Calculated results with some random noise added

monoclinic HfO2, empty Hf lattice site with one W atom in place of a host Hf atom as its nearest neighbour by approximate HSE06 (remark: the host may rearrange around W_Hf–v_Hf(+1); W_Hf–v_Hf can rearrange into a lower defect; the host may rearrange around v_Hf(-1)) → reaction energy gain for W_Hf(+2) + v_Hf(-1) → W_Hf–v_Hf(+1) 1 eV
4H-SiC [P63mc], nearest-neighbour pair of N at a site normally held by C and Si at a site normally held by C by approximate HSE06 → ε(+1/-1) − E_V 2.84 eV
hexagonal La2O3 [P-3m1], O vacancy adjacent to F occupying one O site by approximate HSE06 → energy lowering upon pairing, F_O(+1) + v_O(+1) → F_O–v_O(+2) 0.04 eV
In0.5Ga0.5As, with In and Ga in alternate (001) planes (the real alloy is mostly random), Te occupying one As site and substitutional Si on the Ga site side by side by approximate HSE06 → equilibrium binding energy at mid-gap -0.29 eV
crystalline InGaZnO4, with Ga and Zn ordered in rows, N on O's site next to Sn on Ga's site by approximate HSE06 → transition level above valence band (+1/0) 1.25 eV
α-Al2O3, nearest-neighbor pair of a N_O substitution and Ga at an Al site by approximate HSE06 → complex binding energy, Ga_Al(0) + N_O(-1) → Ga_Al–N_O(-1) 0.22 eV
silicon, Pt on the Si sublattice and interstitial F on neighbouring sites by approximate HSE06 → ε(+1/0) referenced to the valence band edge 0.92 eV
wurtzite AlN [P63mc], B_Al-N_i complex by approximate HSE06 → energy of the 0/-1 transition above the valence band top 2.77 eV
fluorite CaF2, nearest-neighbour pair of a vacant F site and the V_F defect by approximate HSE06 → energy released by the reaction v_F(+1) + v_F(+1) → v_F–v_F(+2) -1.12 eV
bixbyite In2O3 [Ia-3], Ti-on-In substitution and the V_In defect side by side by approximate HSE06 (remark: the host may rearrange around Ti_In–v_In(+1)) → transition level below conduction band (+1/-2) 0.73 eV
ZrO2, interstitially diffusing H, q = +1, tetragonal by approximate r2SCAN → rate-limiting migration barrier (in all three dimensions) 0.35 eV
zinc-blende GaAs [F-43m], Sn at a site normally held by Ga and Mg at a site normally held by Ga side by side by approximate HSE06 → binding energy with the Fermi level at the valence band's top 0.16 eV
bulk 2H-MoS2, F on S's site next to a vacancy of Mo by approximate HSE06 → energy gain upon F_S(0) + v_Mo(-1) → F_S–v_Mo(-1) 2.33 eV
cuprite Cu2O, complex of a Cl_O substitution and substitutional Mg on the Cu sublattice by approximate HSE06 (remark: Cl_O–Mg_Cu can rearrange into a lower defect; the host may rearrange around Cl_O(-1)) → pair binding energy (Cl_O(-1) + Mg_Cu(0) → Cl_O–Mg_Cu(-1)) 0.63 eV
germanium, P on Ge's site next to a vacancy of Ge by approximate HSE06 → binding energy, neutral complex from neutral partners 1.33 eV
rutile SnO2, interstitial H beside a Ga_Sn substitution by approximate HSE06 → complex binding energy with E_F at the valence band's top 0.25 eV
zinc-blende ZnS, vacancy on the S site by approximate HSE06 → transition level below conduction band (+2/0) 1.31 eV
BAs [F-43m], In migration by the vacancy mechanism, zinc-blende, on B's site, paired with a vacancy of B, charge -3 by approximate r2SCAN (remark: The r2SCAN search in 216 sites also met a path whose top is at only about 3.4 eV) → long-range migration barrier (in all three dimensions) 3.68 eV
zinc-blende AlAs [F-43m], Be on Al's site next to a vacancy of As by approximate HSE06 → binding energy (attraction positive) for Be_Al(-1) + v_As(+1) → Be_Al–v_As(0) 1.18 eV
wurtzite BeO, vacancy of Be next to interstitial H by approximate HSE06 → binding energy of the -1 complex 3.34 eV
SiO2 [P3221], interstitial Sn diffusion, α-quartz, charge +2 by approximate r2SCAN (remark: The lowest form's or the saddle's largest moves, in the smaller cell and then in HSE06, add up to over 0.8 Å, so HSE06's value is less sure) → diffusion barrier (along [0 0 1]) 0.46 eV
β-Ga2O3 [C2/m], Mg on the Ga site next to a missing Ga atom by approximate HSE06 (remark: Mg_Ga–v_Ga(-3) may not be converged; Mg_Ga–v_Ga(-4) may not be converged; Mg_Ga–v_Ga can rearrange into a lower defect) → ε(-3/-4) above the valence band maximum 2.39 eV
HfZrO4 [Pc], C_O-Sr_Hf complex, an ordered alloy by approximate HSE06 → neutral binding energy 5.46 eV
Cu [Fm-3m], interstitial O atom, fcc by approximate r2SCAN → migration enthalpy (in all three dimensions) 0.57 eV